# Neural-network predictions for materials that may not exist

Q: What does ML-r2SCAN+rVV10 give for P6/mmm YSi2(10-11) on P63/m Ti3Se4(10-10) (remark: this method failed a lab check)?
A: The work of separation is 1.3 J/m².

Task: estimate the ML-r2SCAN+rVV10 with HSE06 band edges result for the Ta(110)/monolayer WSSe (Se side down) contact (remark: this method failed a lab check).
Answer: electron barrier 0.9 eV

Q: What does ML-HSE06 give for LaBaLiTeO<sub>6</sub> (R3)?
A: The predicted band gap is 5.2 eV.

Task: estimate the ML-r2SCAN result for cerium(IV) germanate (CeGeO<sub>4</sub>) (I4<sub>1</sub>/amd).
Answer: electronic permittivity 5.2